Surrogate-model predictions

Compound; Method; Remark; Work of separation W_sep [J m⁻²]
SrMg (100) deposited on scandium fluoride (110); ML-estimated r2SCAN+rVV10; this method failed a lab check: work of separation; 0.82